{"formula": "SnCr₂Li₂GeS₇", "sg": "P1, triclinic", "xc": "ML-r2SCAN", "static dielectric constant κ": 14}
{"formula": "SrBiCuS3", "sg": "P21/m", "xc": "ML-HSE06", "predicted band-gap energy [eV]": 1.8}